Neural-network predictions for possibly hypothetical materials (not calculations):

With ML-r2SCAN+rVV10, we obtain for BaMg(SeO3)2 (#14) an average electron effective mass of 3.0 m₀.
With ML-DFT (r2SCAN), we obtain for Sr8As7I2N3Cl2 (P1) an average electron effective mass of 0.76 m₀.
Calculations on Bi2ZnIrO6 (#14) with ML-PBEsol+U yield a static relative permittivity of 47.8.
Calculations on Y5Mg4Pd2 (#55) with ML-DFT (r2SCAN) yield an elastic shear modulus of 23.4 GPa.
With ML-r2SCAN+rVV10 with HSE06 band edges, we obtain for AlF3(01−12) with a Cu(111) overlayer an Ec − EF at the interface of 2.03 eV.
Calculations on melt-quenched amorphous Al27Ge6.5Si3B1.5O61.9 with ML-r2SCAN+rVV10 (remark: a learned potential made the glass) yield an energy of formation from the elements of -2.86 eV per atom.
With ML-DFT (r2SCAN), we obtain for a (201)-oriented Ti4CP surface (#14) an electron work function of 3.74 eV.
With ML-hybrid DFT (HSE06), we obtain for NdHf2F11 (P-1) (remark: 4f levels left out) a predicted Eg of 9.24 eV.